Machine-learning estimates, not calculations

ML-estimated r2SCAN+rVV10 run on CaTiO3(100) covered by Zn(0001) (remark: this method failed a lab check: a work of adhesion's change between two substrates) finished: interfacial cleavage energy = 0.63 J/m^2
ML-estimated r2SCAN+rVV10 run on KLaO2(0001) [R-3m]/SrZnO2(001) [Pnma] junction finished: work of separation (WoS) = 0.33 J/m^2
ML-estimated r2SCAN+rVV10 run on Fm-3m Yb(100) on R-3c Zr3O(10-11) finished: work of separation (WoS) = 1.79 J/m^2
ML-estimated r2SCAN+rVV10 run on LuPd(110) [Pm-3m]/ZrSi(010) [Cmcm] junction finished: work of separation (WoS) = 2.58 J/m^2
ML-estimated r2SCAN+rVV10 run on Fe(110) on NaF(001) (rock salt structure) (remark: this method failed a lab check: a work of adhesion's change between two substrates) finished: interfacial cleavage energy = 0.46 J/m^2
ML-estimated r2SCAN+rVV10 run on Sr2Ta2O7(010) [Cmcm]/KHoS2(10-14) [R-3m] junction finished: work of separation (WoS) = 0.79 J/m^2
ML-estimated r2SCAN+rVV10 run on F-43m ZnTe(110) on P63/mmc Sc2O2S(0001) finished: work of separation (WoS) = 0.22 J/m^2
ML-estimated r2SCAN+rVV10 run on Cmce LaOS(110) on Pbam PbZrO3(011) finished: work of separation (WoS) = 1.35 J/m^2
ML-estimated r2SCAN+rVV10 run on MoB2(10-14) [R-3m]/VB2(10-12) [P6/mmm] junction finished: work of separation (WoS) = 3.44 J/m^2
ML-estimated r2SCAN+rVV10 run on CuCl(100) [F-43m]/ZnAl2Se4(001) [I-4] junction finished: work of separation (WoS) = 1.22 J/m^2
ML-estimated r2SCAN+rVV10 run on Fm-3m Ir2P(110) on P-62m TaN(11-20) finished: work of separation (WoS) = 2 J/m^2
ML-estimated r2SCAN+rVV10 run on Cu(111) [Fm-3m]/TiB(210) [Pnma] junction finished: work of separation (WoS) = 3.4 J/m^2
ML-estimated r2SCAN+rVV10 run on Pm-3n Mo3Si(111) on Fm-3m Pd(111) finished: work of separation (WoS) = 4.56 J/m^2
ML-estimated r2SCAN+rVV10 run on CaCd2P2(10-11) [P-3m1]/C(111) [Fd-3m] junction finished: work of separation (WoS) = 2.09 J/m^2
ML-estimated r2SCAN+rVV10 run on Cmcm Nb2B3(010) on Cmc21 BaZnF4(010) (remark: this method failed a lab check: work of separation) finished: work of separation (WoS) = 0.68 J/m^2
ML-estimated r2SCAN+rVV10 run on Li(110) [Im-3m]/Cr2AlC(10-10) [P6_3/mmc] junction finished: work of separation (WoS) = 2.01 J/m^2
ML-estimated r2SCAN+rVV10 run on CdF2(111) [Fm-3m]/CdTe(110) [F-43m] junction finished: work of separation (WoS) = 0.33 J/m^2
ML-estimated r2SCAN+rVV10 run on Zr3AlN(001) [Cmcm]/MgBe2N2(0001) [P-3m1] junction (remark: this method failed a lab check: work of separation) finished: work of separation (WoS) = 1.12 J/m^2
ML-estimated r2SCAN+rVV10 run on Cu(111) on ZnTiO3(10−14) (ilmenite structure) (remark: this method failed a lab check: a work of adhesion's change between two substrates) finished: interfacial cleavage energy = 1.06 J/m^2
ML-estimated r2SCAN+rVV10 run on SrMg(111) [Pm-3m]/Mn5Ge3(10-10) [P6_3/mcm] junction finished: work of separation (WoS) = 1.92 J/m^2
ML-estimated r2SCAN+rVV10 run on Fm-3m LaSe(100) on P6/mmm NbAu2(10-11) finished: work of separation (WoS) = 2 J/m^2
ML-estimated r2SCAN+rVV10 run on CuAu(110) [P4/mmm]/Pb3O4(110) [Pbam] junction (remark: this method failed a lab check: work of separation) finished: work of separation (WoS) = 0.98 J/m^2
ML-estimated r2SCAN+rVV10 run on PdSb2(111) [Pa-3]/ScRh3(111) [Pm-3m] junction finished: work of separation (WoS) = 2.94 J/m^2
ML-estimated r2SCAN+rVV10 run on KNbO3(100) [Amm2]/NaHoS2(10-14) [R-3m] junction finished: work of separation (WoS) = 0.48 J/m^2
ML-estimated r2SCAN+rVV10 run on Pd(111) on TiO2(100) (rutile structure) (remark: this method failed a lab check: a work of adhesion's change between two substrates) finished: interfacial cleavage energy = 0.87 J/m^2
ML-estimated r2SCAN+rVV10 run on P-43m Cu3TaTe4(110) on Pm-3m BaZrO3(110) finished: work of separation (WoS) = 0.76 J/m^2
ML-estimated r2SCAN+rVV10 run on Ge(110) [Fd-3m]/Rb2PtCl6(110) [Fm-3m] junction finished: work of separation (WoS) = 0.57 J/m^2
ML-estimated r2SCAN+rVV10 run on VIr3(100) [Pm-3m]/NbN(100) [Fm-3m] junction finished: work of separation (WoS) = 3.86 J/m^2
ML-estimated r2SCAN+rVV10 run on V(111) [Im-3m]/Ti(0001) [P6_3/mmc] junction finished: work of separation (WoS) = 4.37 J/m^2
ML-estimated r2SCAN+rVV10 run on TmMg(110) [Pm-3m]/Co2MnGa(100) [Fm-3m] junction finished: work of separation (WoS) = 3.68 J/m^2
ML-estimated r2SCAN+rVV10 run on Fm-3m ZrN(100) on Pm-3m Sr3BiN(100) (remark: this method failed a lab check: work of separation) finished: work of separation (WoS) = 1.2 J/m^2
ML-estimated r2SCAN+rVV10 run on Pt3Ge2(101) [Pnma]/LuRh2(100) [Fd-3m] junction finished: work of separation (WoS) = 3.45 J/m^2